{"formula": "Ni₂Ta₉Pb₆", "sg": "P6̄2m", "case": "(0001)-oriented surface", "xc": "ML-r²SCAN", "work function [eV]": 4.15}
{"formula": "rubidium metaphosphate", "sg": "P2₁/c", "xc": "ML-r²SCAN", "estimated band gap [eV]": 5.78}
{"formula": "RbBaB3O6", "sg": "P6322", "case": "(10-10) surface, from the bulk band edges", "xc": "ML-HSE", "ionization energy [eV]": 6.52}
{"formula": "beryllium sulfate", "sg": "Pnma", "case": "(110)-oriented surface, from the bulk band edges", "xc": "ML-r²SCAN", "ionization energy [eV]": 9.59}
{"formula": "Sr₃ScIn₄", "sg": "P4/mmm", "xc": "ML-r²SCAN", "plasma frequency [eV]": 4.22}
{"formula": "ZrRuGa", "sg": "F-43m", "xc": "ML-r²SCAN", "formation energy [eV per atom]": -0.47}
{"formula": "Ca₂₅NiS₂₄", "sg": "Immm", "xc": "ML-r²SCAN", "estimated band gap [eV]": 1.16}
{"formula": "InGeTe₃", "sg": "P3̄1m", "xc": "ML-r2SCAN+rVV10", "mean lattice thermal conductivity with one isotope of each element at 300 K by the Boltzmann equation in r2SCAN [W/(m K)]": 1.79}
{"formula": "Al0.625Ga0.375As0.3125P0.6875/GaAs on GaAs(001)", "xc": "ML-HSE06 + SOC", "remark": "this method failed a lab check", "hole barrier from the first layer into the second [eV]": -0.57}
{"formula": "Al₀.₁₈₇₅Ga₀.₈₁₂₅Sb/AlAs₀.₀₆₂₅Sb₀.₉₃₇₅ heterojunction, coherently strained to (001)-oriented Al₀.₆₂₅Ga₀.₃₇₅As₀.₁₈₇₅Sb₀.₈₁₂₅", "xc": "ML-HSE06 + SOC", "remark": "this method failed a lab check", "hole barrier from the first layer into the second [eV]": 0.41}
{"formula": "AgVS₂", "sg": "P6̄m2", "case": "(0001)-oriented surface, from the bulk band edges", "xc": "ML-HSE", "ionization energy [eV]": 4.22}
{"formula": "monolayer PtS2 on Hf(0001)", "xc": "ML-r2SCAN+rVV10", "unrelaxed work of separation [J/m²]": 4.92}
{"formula": "Tm₂Te₄SO₁₄", "sg": "Pmmm", "xc": "ML-r2SCANh", "formation energy [eV per atom]": -1.88}
{"formula": "AgSr₂GaS₄", "sg": "Pmn2₁", "case": "(110)-oriented surface, from the bulk band edges", "xc": "ML-HSE", "ionization energy [eV]": 5.25}
{"formula": "GdCr₃(AlO₃)₄", "sg": "R32", "xc": "ML-r2SCAN+U", "remark": "without LO-TO splitting", "highest zone-center phonon [cm⁻¹]": 789}
{"formula": "SrRh3C", "sg": "Pm-3m", "case": "(111) surface", "xc": "ML-r²SCAN", "work function [eV]": 3.62}
{"formula": "BaCo₂Te₄", "sg": "Fd3̄m", "xc": "ML-r²SCAN", "bulk modulus [GPa]": 54}
{"formula": "TiAl₃/GaN(0001̄) metal-semiconductor junction", "xc": "ML-r²SCAN", "interface energy [J/m²]": -0.75}
{"formula": "amorphous Zn0.7Si0.3O1.3 on Ge", "xc": "ML-r2SCAN with hybrid band edges", "remark": "a learned potential made the glass; this method failed a lab check", "electron barrier [eV]": 1.32}
{"formula": "Mg₃ZnSe₄", "sg": "P4̄3m", "case": "La_Zn defect", "xc": "ML-HSE", "remark": "further charges may be stable", "transition level above valence band (+1/0) [eV]": 3.20}
{"formula": "Mg3B2N4", "sg": "Ccce", "case": "Mg migration by the interstitial mechanism, charge: 3, path: the easiest", "xc": "ML-r2SCAN on a learned potential's paths", "migration barrier [eV]": 0.65}
{"formula": "Ca2AlV11O22", "sg": "Amm2", "xc": "ML-r2SCAN+U", "formation energy [eV per atom]": -2.67}
{"formula": "RbPo", "sg": "Pbam", "xc": "ML-r²SCAN", "electronic permittivity": 7.13}
{"formula": "W", "sg": "Im-3m", "case": "dilute Pt solute", "xc": "ML-r²SCAN", "heat of solution from its element [eV]": 0.93}
{"formula": "BaSrLu4Se8", "sg": "Cmcm", "xc": "ML-r2SCAN+rVV10", "estimated band gap [eV]": 1.38}
{"formula": "K₂NaVBr₆", "sg": "Fm3̄m", "xc": "ML-r2SCAN+U+rVV10 and HSE06", "static dielectric constant": 8.1}
{"formula": "YZnGa₅", "sg": "P4/mmm", "xc": "ML-r²SCAN", "formation energy [eV per atom]": -0.27}
{"formula": "C₁₅H₁₇Cl₂NO₂", "sg": "C2/c", "xc": "ML-PBE0", "electronic permittivity": 2.63}
{"formula": "HgCdTe₂(001) [zincblende (100)]/SeO₂(100) stack", "xc": "ML-r2SCAN+rVV10 with HSE06 band edges", "valence offset (film less substrate) [eV]": 4.19}
{"formula": "antimony telluride", "sg": "Pnma", "xc": "ML-r²SCAN", "electronic permittivity": 22.5}
{"formula": "In₀.₁₂₅Ga₀.₈₇₅Sb/AlAs₀.₂₅Sb₀.₇₅ heterojunction, coherently strained to (001)-oriented ZnSe₀.₂₅Te₀.₇₅", "xc": "ML-HSE06 + SOC", "remark": "this method failed a lab check", "electron barrier from the first layer into the second [eV]": 0.19}
{"formula": "amorphous Si61Y28Sc11 oxynitride with 23% N", "xc": "an ML model of a learned potential", "density [g/cm³]": 3.50}